## Pb(111)/rock salt-type LiF(001) interface
ML-r²SCAN+rVV10 with HSE06 band edges results
n-SBH: 6.0 eV

## Pb(111)/rock salt-type MgO(001) interface
ML-r²SCAN+rVV10 with HSE06 band edges results
n-SBH: 3.7 eV

## Mg(0001)/berlinite-type GaPO₄(011̄2) interface
ML-r²SCAN+rVV10 with HSE06 band edges results
n-SBH: 1.8 eV

## Cu₃Au(111)/zircon-type ZrSiO₄(100) interface
ML-r²SCAN+rVV10 with HSE06 band edges results
n-SBH: 2.1 eV

## Ag(111)/wurtzite-type AlN(112̄0) interface
ML-r²SCAN+rVV10 with HSE06 band edges results
n-SBH: 3.0 eV

## Nb(110) on Ga2O3(010) (β-gallia structure)
ML-r²SCAN+rVV10 with HSE06 band edges results
n-SBH: 0.5 eV

## Cr(110)/rock salt-type SrO(110) interface
ML-r²SCAN+rVV10 with HSE06 band edges results
n-SBH: 0.9 eV

## Ca(001)/β-YF3-type YF₃(001) interface
ML-r²SCAN+rVV10 with HSE06 band edges results
n-SBH: 2.3 eV

## Cd(0001)/pseudobrookite-type Ta₃N₅(110) interface
ML-r²SCAN+rVV10 with HSE06 band edges results
n-SBH: 0.2 eV

## Ru(0001) on YF3(111) (β-YF3 structure)
ML-r²SCAN+rVV10 with HSE06 band edges results
n-SBH: 4.2 eV

## Zr(0001)/wurtzite-type ZnO(101̄0) interface
ML-r²SCAN+rVV10 with HSE06 band edges results
n-SBH: -0.3 eV

## Au(111)/monoclinic tungsten trioxide-type WO₃(010) interface
ML-r²SCAN+rVV10 with HSE06 band edges results
n-SBH: 0.2 eV